{"compound": "NiCaO2", "space_group": "Cmme", "method": "ML-r²SCAN and HSE06", "strongest infrared line [cm-1]": 402}